Task: estimate the ML-HSE06 + SOC result for AlAs0.25P0.75/GaAs on GaSb(001) (remark: this method failed a lab check).
Answer: hole barrier from the first layer into the second -0.64 eV

Task: estimate the ML-DFT-HSE06 result for silicon strontium oxynitride glass (Sr/(Si+Sr) = 0.07, N/(N+O) = 0.22) (remark: a learned potential made the glass).
Answer: estimated gap with tail states 4.61 eV

Task: estimate the ML model of a learned potential result for Se0.42Ge0.27Si0.14Te0.09Sb0.08 glass.
Answer: density 4.32 g/cm³

Task: estimate the ML-r²SCAN+U result for monoclinic La2CoPdO6 (lanthanum cobalt palladium oxide) (P21/c) (remark: without LO-TO splitting).
Answer: top optical phonon 590 cm-1

Q: What does ML-DFT-r2SCAN give for monoclinic Hf4PSe5 (C2/m)?
A: The bulk modulus is 69 GPa.

Q: What does ML-r²SCAN+U give for ReO2 (Fm-3m) (remark: without LO-TO splitting)?
A: The top optical phonon is 672 cm-1.

Q: What does ML-BEEF-vdW, on RPBE's structures give for the (001) face of orthorhombic YRuGe2 (yttrium ruthenium germanide) (Immm)?
A: The adsorption energy of N by BEEF-vdW is -0.25 eV.

Q: What does ML-DFT-r2SCAN give for tetragonal W20AlSi9 (tungsten aluminum silicide) (I422)?
A: The bulk modulus is 290 GPa.